Estimates only: a machine-learned model predicted what each named method would give, and no value below is a calculation or measurement. Some random noise has been added.

Estimated r2SCAN+rVV10 predicts the relaxed separation work for the interface between Mo(110) and B-ended TiB2(0001) (aluminium diboride structure) containing S impurities at 9.5e14 cm⁻² (remark: this method has passed no lab check, and failed one on pairs that react) to be about 0.9 J/m².
If estimated r2SCAN+rVV10 is used for Zr-ended aluminium diboride-type ZrB2(0001) covered first with 3.8 atoms of H per square nanometre and then with Ru(0001) (remark: this method has passed no lab check, and failed one on pairs that react), the resulting work of separation after relaxation is 4.2 J/m².
Next is interstitial Pd and the Al-on-Si substitution on neighbouring sites in Si, where estimated HSE06 puts the binding energy (neutral pair relative to its separate neutral parts, positive if bound) at 1.3 eV.
Property: attachment energy (one extra neutral interstitial joining a neutral cluster, positive if bound); system: an extra Ni atom between lattice sites held at a vacancy decorated with one Zn on adjacent substitutional sites in Si (Fd-3m); estimated HSE06 value: 2.73 eV.
The predicted solute segregation energy (energy with the dopant at its preferred interface site less that with it in the semiconductor) for Zr on Ge(111) with N at a site normally held by Ge at the interface (remark: an idealized interface), using estimated r2SCAN, is about -3.6 eV.
Estimated r2SCAN relaxed work of separation (impurity left on the energetically preferred surface) for Y(0001) bonded to rock salt-type MgO(001) with a sheet density of 1.4e15 N atoms per cm² in between (remark: not checked against measurements): about 0.18 J/m².
Estimated HSE06 predicts the neutral-state binding energy for the nearest-neighbour configuration of vanadium occupying one Si site and the S interstitial in silicon to be 2.1 eV.
Using estimated HSE06, we find that the binding energy (energy released when two neutral defects form a neutral pair) for a pair of adjacent defects in zinc-blende GaAs comprising Nb on the Ga sublattice and Cl occupying one As site is 0.6 eV.
What does estimated HSE06 give for the defect binding energy (pair and separate parts all uncharged, positive means bound) of substitutional Hf on the Zn site and one Fe atom in place of a host Zn atom on neighbouring sites in zinc-blende ZnSe? 1.50 eV.
